Values estimated by a neural network:

* bilayer BaNiF4: ML-r2SCAN+rVV10 (remark: this method failed a lab check) work of separation 0.36 J m-2